Output of a DFT surrogate for materials that may not exist (not first-principles results):

crystalline MoC/amorphous HfSiO₄ stack, interfacial oxygen 7 nm⁻²
functional: ML-r2SCAN
remark: a learned potential made the glass; this method failed a lab check
effective work function: 4.86 eV

Ir(111) on SrMoO3(110) (cubic perovskite structure)
functional: ML-r²SCAN+rVV10
remark: this method failed a lab check
work of separation: 2.17 J/m²

Ti3Ir on 4H-SiC(000-1)
functional: ML-r²SCAN with HSE06 band edges
remark: this method failed a lab check
electron barrier: 1.06 eV

crystalline MoTa on amorphous Al2O3 with 2 O/nm² between them
functional: ML-r2SCAN
remark: a learned potential made the glass
unrelaxed work of separation: 2.28 J/m²

amorphous SiO₂/HfO₂ stack with an oxide layer whose cations are 75% promethium and 25% tantalum
functional: ML-r2SCAN
remark: a learned potential made the glass; this method failed a lab check; the HfO2 is largely crystalline
threshold shift: -0.401 V

rhombohedral TcCrBiSrO₆ (R3)
functional: ML-r2SCAN
mean electron effective mass: 2.11 electron masses

rhombohedral rubidium hexafluoroniobate(V) (R3̄), (213̄1) surface
functional: ML-r2SCAN
ionization potential: 9.84 eV

Pnma Sn2S3(001) on P63/mmc InGaO3(11-20)
functional: ML-r²SCAN+rVV10 with HSE06 band edges
valence offset (film less substrate): 2.27 eV

Cu3Au(111) on N-ended MoN(11−20) (δ-MoN structure)
functional: ML-r²SCAN+rVV10
remark: this method failed a lab check
work of separation: 1.40 J/m²

a-(ZnO)₀.₄₁(SiO₂)₀.₄(HfO₂)₀.₁₉
functional: ML-r2SCAN
remark: a learned potential made the glass
static dielectric constant: 9.7

orthorhombic TiTaY₂Si₂O₁₁ (Amm2)
functional: ML-r2SCAN
mean electron effective mass: 6.5 electron masses

largely disordered Ag3Ru on amorphous SiO2
functional: ML-r2SCAN
remark: a learned potential made the glass
unrelaxed work of separation: 0.41 J/m²

ZrRh (Pm-3m), (100) surface
functional: ML-r2SCAN
adsorption energy of S by r2SCAN: -3.39 eV

hexagonal Sc₂SbN (P6₃/mmc)
functional: ML-r2SCAN
shear modulus: 54 GPa

amorphous Sr₀.₇La₀.₃O₁.₁₅/4H-SiC
functional: ML-r²SCAN with hybrid band edges
remark: a learned potential made the glass; this method failed a lab check
electron barrier: -0.56 eV

tetragonal Pb₂GaTi₅(001) (I4/mcm)
functional: an ML model of the study of adsorption in HSE06+D4 (starting from r²SCAN's structures)
adsorption energy of H by HSE06+D4: -1.15 eV

tetragonal Rh₂Pd₂₁Hg₃Mn₃Ti₄ (I4mm)
functional: ML-r2SCAN
shear modulus: 60 GPa

Pb2CuBS4 (I-4), (121) surface, from the bulk band edges
functional: ML-r²SCAN+rVV10
ionization potential: 4.97 eV

monoclinic Re₄W₃Al₄LiO₂₇ (Pc)
functional: ML-r2SCAN
shear modulus: 94 GPa

orthorhombic Mo₆Cr₂SrRa₃O₂₄ (Pnma)
functional: ML-r²SCAN+U
mean electron effective mass: 8.2 electron masses

rhombohedral Li₂MnO₆H₆ (R3̄)
functional: ML-r²SCAN+U
mean electron effective mass: 5.6 electron masses

monoclinic Al₂BaSi₃S₃N₄O (P2₁/c)
functional: ML-HSE06
predicted band gap: 4.72 eV

SrZn2B2 (I4/mmm), B and Zn on each other's sites, charge: 0
functional: ML-r2SCAN
energy to exchange two nearby atoms: 1.91 eV

AlY/amorphous SiO₂ stack
functional: ML-r2SCAN
remark: a learned potential made the glass; this method failed a lab check
effective work function: 3.28 eV